ML estimates for materials that may not exist (not calculations).

crystal	functional	remark	work of separation [J/m^2]
Fm-3m K2Se(110) on Pcca BiGaO3(001), fit 2	ML-r2SCAN+rVV10	this method failed a lab check	0.78
silver hexafluorotantalate (102) covered by indium arsenide (111)A	ML-r2SCAN+rVV10	this method failed a lab check	0.76
scandium nitride (100) covered by YCuS2(100)	ML-r2SCAN+rVV10	this method failed a lab check	0.61
Ba2ZrS4(001) covered by silicon(111)	ML-r2SCAN+rVV10	this method failed a lab check	1.16
P-3m1 CaZn2As2(10-11) on P42/mnm RuO2(110), fit 3	ML-r2SCAN+rVV10	this method failed a lab check	1.25
titanium dioxide (110) (P42/mnm) covered by rubidium calcium fluoride (110)	ML-r2SCAN+rVV10	this method failed a lab check	1.01
antimony trisulfide (100) covered by indium antimonide (110)	ML-r2SCAN+rVV10	this method failed a lab check	0.24
cadmium telluride (110) covered by zinc thiogallate (100)	ML-r2SCAN+rVV10	this method failed a lab check	0.36
Zr3Al3Ru5(0001) (P63/mmc) covered by zinc telluride (110)	ML-r2SCAN+rVV10	this method failed a lab check	1.86
boron phosphide (111)B covered by strontium orthotitanate (110)	ML-r2SCAN+rVV10	this method failed a lab check	1.59
calcium orthostannate (101) covered by lithium iodide (100)	ML-r2SCAN+rVV10	this method failed a lab check	0.75
lanthanum oxyselenide (0001) covered by aluminum(110)	ML-r2SCAN+rVV10	this method failed a lab check	1.09
I4/m Nb21S8(110) on P21/c La2SiO5(010)	ML-r2SCAN+rVV10	this method failed a lab check	1.49
tin dioxide (110) covered by zinc telluride (110)	ML-r2SCAN+rVV10	this method failed a lab check	0.80
tetraindium tritelluride (010) covered by ruthenium aluminide (100)	ML-r2SCAN+rVV10	this method failed a lab check	3.02
F-43m InP(111)A on Fm-3m K2O(111)	ML-r2SCAN+rVV10	this method failed a lab check	0.97
Pm-3m Sc3InN(100) on Cmc21 BaZnF4(110)	ML-r2SCAN+rVV10	this method failed a lab check	1.77
monoclinic HZO(001) [ferroelectric hafnia (100)] covered by lanthanum monoselenide (100)	ML-r2SCAN+rVV10	this method failed a lab check	1.35
Bi2Te2S(0001) covered by neodymium scandate (001)	ML-r2SCAN+rVV10	this method failed a lab check	0.37
Pnma IrGe(011) on Fm-3m TaN(100), fit 2	ML-r2SCAN+rVV10	this method failed a lab check	2.25
P63/mmc V2AlC(0001) on Fm-3m K2Pt(111)	ML-r2SCAN+rVV10	this method failed a lab check	1.40
Gd3NbO7(010) covered by Th2N2Te(102)	ML-r2SCAN+rVV10	this method failed a lab check	1.26
Pnma TlAgTe(001) on R3m InSe(0001)	ML-r2SCAN+rVV10	this method failed a lab check	0.28
Fdd2 Y3Ge5(011) on P4/nmm BaHfN2(001)	ML-r2SCAN+rVV10	this method failed a lab check	1.16